Estimated by a model fitted to DFT

ML-estimated HSE run on monoclinic gallia, As-N pair (AsO–NO) finished: binding energy (positive if they attract) (Fermi level at mid-gap) = 1.7 eV
ML-predicted HSE run on monoclinic hafnium dioxide (space group P21/c, No. 14), vacancy-Cu pair (V_Hf–Cu_i) finished: binding energy (positive if they attract) (v_Hf(0) + Cu_i(+2) → v_Hf–Cu_i(+2)) = 1.86 eV
ML-estimated HSE run on sphalerite (zinc(II) sulfide), F-Li pair (FS–LiZn) finished: binding energy (positive if they attract) (between neutral defects) = 4.09 eV
estimated HSE run on rutile (titania), Li-O pair (Li_i–O_i) finished: binding energy (positive if they attract) (Li_i(+1) + O_i(0) → Li_i–O_i(+1)) = 0.13 eV